Machine-learning estimates, not calculations

diamond cubic Si, Sn-on-Si substitution directly beside a single Ag atom replacing Si; ML-predicted HSE06 (remark: shallow levels aren't counted); E_C − ε(+1/0) 0.94 eV